Estimated by a model fitted to DFT

* 4H-SiC (space group P63mc), Cl on C's site next to Cl on C's site: ML-estimated HSE06 (remark: shallow levels aren't counted) transition level for -1/-2 relative to the VBM 3.11 eV
* monoclinic HfO2 (space group P21/c), Li_Hf-Y_Hf pair: estimated HSE06 (remark: shallow levels aren't counted) 0/-1 thermodynamic level (from VBM) 1.09 eV
* α-Al2O3, Li replacing an Al atom paired with a S_O substitution: ML-estimated HSE06 (remark: shallow levels aren't counted) (+3/+2) level measured from the valence band maximum 1.22 eV